Estimated by a model fitted to DFT

polar orthorhombic HfO2, complex of F on the O sublattice and the N_i defect at nearest-neighbour separation by ML-estimated HSE06 → binding energy (positive if they attract) (F_O(+1) + N_i(+3) → F_O–N_i(+4)) -0.21 eV